non-crystalline (HfO2)0.693(P2O5)0.196(Ta2O5)0.111 | ML-r2SCAN+rVV10 (remark: a learned potential made the glass) | Young's modulus 91 GPa
tetragonal CdAlSbSe (P4_2/ncm, #138) | ML-r2SCAN+rVV10 | predicted band gap 0.87 eV